Rough figures, taken from calculations and perturbed at random.

Note on an interstitial H atom next to a substitutional C impurity at the O site in ferroelectric orthorhombic hafnium oxide: (+/−) level relative to the valence band maximum with approximate r2SCAN is 1.51 eV.
In approximate HSE06, the (+/0) level relative to the valence band maximum associated with C on N's site next to P on N's site in wurtzite GaN (P63mc) is about 0.67 eV.
We consider C on Si's site next to interstitial O in β-Si3N4 (P63/m) (remark: C_Si–O_i(-4) can rearrange into a lower defect; some electrons of C_Si–O_i(-4) may be the host's own; C_Si–O_i(-4) may not be converged; some electrons of C_Si–O_i(-6) may be the host's own; C_Si–O_i(-6) may not be converged; C_Si–O_i can rearrange into a lower defect), for which the approximate PBE0 (4−/6−) level relative to the valence band maximum is 6.06 eV.
We report the approximate r2SCAN (2+/+) level relative to the valence band maximum for a substitutional Zr impurity at the Ga site next to a substitutional Ti impurity at the Ga site in monoclinic gallium oxide as 2.96 eV.
We report the approximate HSE06 (6+/4+) level relative to the valence band maximum for a substitutional S impurity at the O site in bixbyite indium oxide (remark: the host may rearrange around S_O(+6); S_O(+6) may not be converged; the host may rearrange around S_O(+4); S_O(+4) may not be converged) as 0.46 eV.
For the (+/0) level relative to the valence band maximum for a substitutional O impurity at the N site next to a substitutional Li impurity at the Ga site in wurtzite gallium nitride, the approximate r2SCAN value is -0.1 eV.
Approximate r2SCAN | a vacancy of Y next to interstitial H in cubic Y2O3 (Ia-3) (remark: the host may rearrange around v_Y–H_i(+2); the host may rearrange around v_Y–H_i(+1)) | (2+/+) level relative to the valence band maximum | about 0.48 eV
As for a substitutional Mg impurity at the Sc site next to a substitutional Mg impurity at the Sc site in C-type scandium oxide (remark: the host may rearrange around Mg_Sc–Mg_Sc(+2); the host may rearrange around Mg_Sc–Mg_Sc(+1)), the (2+/+) level relative to the valence band maximum with approximate PBE0 comes out at about 0.96 eV.
Density functional theory with approximate HSE06 puts the (3+/2+) level relative to the valence band maximum for a vacant C site next to a substitutional P impurity at the C site in 4H-silicon carbide at 0.7 eV.
When an interstitial H atom next to a substitutional Y impurity at the Ca site in fluorite calcium fluoride (remark: the host may rearrange around Y_Ca–H_i(-1)) is treated with approximate r2SCAN, the (0/−) level relative to the valence band maximum is about 7.42 eV.
For a vacant O site next to a substitutional P impurity at the Si site in zircon (ZrSiO4), the (3+/+) level relative to the valence band maximum expected from approximate HSE06 is 2.4 eV.
Property: (−/3−) level relative to the valence band maximum; system: Mg on Si's site next to P on Si's site in α-quartz SiO2 (P3221) (remark: the host may rearrange around Mg_Si–P_Si(-3); Mg_Si–P_Si(-3) may not be converged); approximate HSE06 value: 7.40 eV.
For a sulfur divacancy in zinc-blende ZnS, we find the approximate HSE06 (2+/0) level relative to the valence band maximum to be about 1.8 eV.
The (4+/3+) level relative to the valence band maximum for a substitutional N impurity at the O site next to a substitutional N impurity at the O site in HZO (No. 7, ordered alloy structure) (remark: N_O–N_O(+4) may not be converged), according to approximate PBE0, is 1.55 eV.
In this work, the (+/0) level relative to the valence band maximum for Bi on Si's site next to Pt on Si's site in diamond cubic Si (Fd-3m) at the approximate r2SCAN level is -0.1 eV.
For the (0/−) level relative to the valence band maximum for a substitutional Zn impurity at the Al site next to a substitutional Hf impurity at the Al site in α-alumina, the approximate PBE0 value is 7.99 eV.
